At the ML-r2SCAN with HSE06's shift level, a-Si17.6La17.2Zr4.3O43.2N17.6 (remark: a learned potential made the glass; this method failed a lab check) shows an estimated Tauc bandgap E_g of 4.04 eV.
At the ML-r2SCAN with HSE06's shift level, amorphous niobium aluminum oxide (Nb0.63Al0.37O2.13) (remark: a learned potential made the glass; this method failed a lab check) shows an estimated Tauc bandgap E_g of 4.31 eV.
At the ML-r2SCAN with HSE06's shift level, amorphous aluminum hafnium barium oxide (Al0.49Hf0.39Ba0.12O1.635) (remark: a learned potential made the glass; this method failed a lab check) shows an estimated Tauc bandgap E_g of 5.75 eV.
According to ML-r2SCAN with HSE06's shift, amorphous hafnium niobium silicon oxide (Hf0.51Nb0.26Si0.23O2.13) (remark: a learned potential made the glass; this method failed a lab check) has an estimated Tauc bandgap E_g of 4.49 eV.